All values below are estimates from a machine-learned model of what the named method would give, not calculations or measurements. Some random noise has been added.

With exchange and correlation described by ML-predicted r2SCAN, the energy of segregation (dopant at the optimal interface site minus dopant in the semiconductor) for a single Pt interstitial at the buried interface of VGe2-covered Si(110) (remark: an idealized interface) is -2.8 eV.
System: N occupying one Si site at the interface of Si(111) with an overlayer of Zr5Si3 (remark: an idealized interface); functional: ML-predicted r2SCAN; energy of segregation (dopant at the optimal interface site minus dopant in the semiconductor): about -4.28 eV.
Turning to N at a site normally held by Si at the interface of ErS on Si(111) (remark: an idealized interface), the ML-predicted r2SCAN segregation energy amounts to -1.7 eV.
Note on substitutional Al on the Si site where amorphous Ga2O3 meets Si3Ge(001) (remark: an idealized interface; a learned potential made the glass): interfacial segregation energy (energy at the preferred interface site, taking the semiconductor interior as zero) with ML-predicted r2SCAN is about -0.37 eV.
Method: ML-predicted r2SCAN; property: segregation energy (best interface site versus semiconductor bulk, negative values favour pile-up); structure: the amorphous Y2O3/SiGe(001) interface with a single N atom replacing Si (remark: an idealized interface; a learned potential made the glass); value: -2.0 eV.
Question: For the Zn-on-Si substitution where NbSn2 (relaxed from COD 1528219) meets SiGe(110) (remark: an idealized interface), what is the segregation energy (dopant energy at the best interface site minus that inside the semiconductor) in ML-predicted r2SCAN? Answer: -1.5 eV.
Note that the ML-predicted r2SCAN interface segregation energy (lowest-energy interface site minus semiconductor bulk site) for substitutional Zn on the Ge site in the interfacial region of TaPd3/Ge(111) (remark: an idealized interface) is about -1.0 eV.
Q: What is the ML-predicted r2SCAN interface segregation energy for the Ni (fcc)/Si(001) interface with Cl at an interstitial site (remark: an idealized interface)? A: about -2.8 eV.
Within the ML-predicted r2SCAN approximation, the interfacial segregation energy for the ZrSi/Si(110) heterointerface hosting an interstitial vanadium atom (remark: an idealized interface) takes the value -2.51 eV.
Here the energy of segregation (dopant at the optimal interface site minus dopant in the semiconductor) for WP2 on Si(111) with an extra F atom between lattice sites at the interface (remark: an idealized interface) is given by ML-predicted r2SCAN as -2.15 eV.
Applied to P on a host lattice site at the Mo/Ge(110) interface (remark: an idealized interface), ML-predicted r2SCAN gives the interface segregation energy (lowest-energy interface site minus semiconductor bulk site) as -1.7 eV.
The short answer is that the ML-predicted r2SCAN bulk-to-interface transfer energy (dopant energy at the best interface site minus that in the semiconductor) for Sc3In (relaxed from COD 2310365) on Si(110) with Bi on the Si sublattice at the interface (remark: an idealized interface) is -0.8 eV.
For the C_Si substitutional defect at the junction of CoSi (FeSi type) and Si(110) (remark: an idealized interface), ML-predicted r2SCAN gives the segregation energy (final minus initial energy as the dopant leaves the semiconductor interior for the best interface site) as about -0.2 eV.
For an extra Ru atom between lattice sites at the buried interface of Sr-covered Ge(111) (remark: an idealized interface), the segregation energy (final minus initial energy as the dopant leaves the semiconductor interior for the best interface site) expected from ML-predicted r2SCAN is about -2.36 eV.
Within the ML-predicted r2SCAN approximation, the segregation energy (energy change on moving the dopant from inside the semiconductor to its most stable interface site) for the Ag interstitial at the boundary between Si(111) and a film of Hf3Si2 (remark: an idealized interface) takes the value about -2.3 eV.
The bulk-to-interface transfer energy (dopant energy at the best interface site minus that in the semiconductor) for the PdCu/Ge(001) heterointerface hosting the Sn_Ge substitutional defect (remark: an idealized interface), according to ML-predicted r2SCAN, is -0.62 eV.
As for P on a host lattice site at the interface between ZrGe and Si(001) (remark: an idealized interface), the dopant segregation energy (best interface site relative to the semiconductor interior, negative if the interface is preferred) with ML-predicted r2SCAN comes out at about -1.4 eV.
